Estimated by a model fitted to DFT

According to estimated HSE06, a nearest-neighbor pair of Sc replacing a C atom and Ge on the Si site in 3C-SiC (space group F-43m) (remark: shallow levels aren't counted) has a depth of the 0/-1 level below the CBM of 0.55 eV.
According to ML-HSE06, yttrium in place of one boron atom beside oxygen in place of one nitrogen atom in cubic BN (remark: shallow levels aren't counted) has an energy of the 0/-1 transition below the conduction band bottom of 0.94 eV.
At the estimated HSE06 level, a complex of the Ga vacancy and an extra, interstitial Na atom in wurtzite GaN (remark: shallow levels aren't counted) shows a +1/0 thermodynamic level below the CBM of 2.49 eV.
At the estimated HSE06 level, a single H interstitial immediately neighbouring substitutional Ge on the Cu site in cuprite Cu2O (remark: shallow levels aren't counted) shows a transition level below conduction band (+2/+1) of 2.03 eV.
According to surrogate HSE06, a complex of Ta substituting for Al and interstitial Be in theta-Al2O3 (remark: shallow levels aren't counted) has a -1/-2 transition level relative to the CBM (downward) of 0.18 eV.
At the surrogate HSE06 level, a complex of P substituting for O and Y substituting for Hf in polar orthorhombic HfO2 (remark: shallow levels aren't counted) shows a +2/0 transition level relative to the CBM (downward) of 3.49 eV.
At the ML-HSE06 level, the nearest-neighbour configuration of one Sc atom in place of a host Si atom and P on the Si sublattice in α-quartz SiO2 (remark: shallow levels aren't counted) shows a CBM-referenced depth of ε(0/-2) of 1.08 eV.
At the estimated HSE06 level, Br on As's site next to S on As's site in zinc-blende GaAs (remark: shallow levels aren't counted) shows a ε(+3/+1) measured down from the conduction band edge of 0.63 eV.
According to ML-HSE06, the Mn interstitial paired with Si on the Hf sublattice at nearest-neighbour distance in HfSiO4 (space group I41/amd) (remark: shallow levels aren't counted) has a depth of the +1/0 level below the CBM of 3.01 eV.
According to ML-predicted HSE06, Sb on Ge's site next to interstitial Ni in rutile GeO2 (remark: shallow levels aren't counted) has a +2/+1 level below the conduction band minimum of 1.27 eV.
According to surrogate HSE06, Ag on In's site next to Y on In's site in bixbyite In2O3 (remark: shallow levels aren't counted) has a CBM-referenced depth of ε(-1/-2) of 1.12 eV.
According to surrogate HSE06, the C_O-Ga_La pair in hexagonal La2O3 (space group P-3m1) (remark: shallow levels aren't counted) has a depth of the +4/+2 level below the CBM of 2.39 eV.